A fitted model's guesses for possibly hypothetical materials:

* monolayer MoSi2N4 on Ru(11-20): ML-r2SCAN+rVV10 with HSE06 band edges (remark: this method failed a lab check) barrier height ΦBn 0.10 eV